Calculated results with some random noise added

Formula  Symmetry  Case  Functional  Remark  Result
monoclinic Ga2O3  -  N_O-Ga_i complex  approximate HSE06  -  charge-conserving binding energy for N_O(-1) + Ga_i(+1) → N_O–Ga_i(0) 0.9 eV
4H-SiC  -  nearest-neighbor pair of a Si_C substitution and B at a C site  approximate HSE06  -  binding energy (positive if they attract) (Fermi level at the valence band's top) 1.26 eV
2H-MoS2  P63/mmc  N_S substitutional defect as a nearest neighbour of Ti occupying one Mo site  approximate HSE06  -  charge-neutral pair binding energy 0.07 eV
bixbyite Y2O3  -  Si_Y substitution paired with a vacant oxygen site  approximate HSE06  -  binding energy (positive if they attract) (between neutral defects) 1.39 eV
InGaZnO4  P2/m  Al substituting for Zn and a vacant Ga site side by side, an ordered alloy  approximate HSE06  the host may rearrange around Al_Zn–v_Ga(+1); Al_Zn–v_Ga can rearrange into a lower defect; the host may rearrange around v_Ga(0); v_Ga can rearrange into a lower defect  energy released by the reaction Al_Zn(+1) + v_Ga(0) → Al_Zn–v_Ga(+1) 1.03 eV
monoclinic HfO2  -  Si replacing a Hf atom next to a vacant Hf site  approximate HSE06  Si_Hf–v_Hf can rearrange into a lower defect  binding energy of the -3 complex 2.55 eV